Estimates, from a fitted model

# ML-estimated band gap [eV]; ML-estimated Debye temperature θ_D [K]; ML-estimated bulk modulus B [gigapascals]; ML-estimated formation enthalpy [eV/atom]
Ag3 Ce1 Er2 Rb1 Te7 = 0.85 163 35.4 -1.09
Cu0.1Ag0.9InTe2 = 0.97 162 35.8 -0.30
Y4MnGaSb3S13 = 1.54 274 55 -1.35
Bi1 O8 P1 Te2 = 3.56 283 52 -1.58
CsCu(PdSe4)2 = 1.08 168 25.0 -0.40
PbTe0.5O0.35Mo0.003S0.147 = 0.69 150 37.3 -0.65
NOTa0.96V0.04 = 2.18 488 287 -2.09
B1 Cs1 O3 Zn1 [Cmcm] = 4.71 267 45.7 -2.29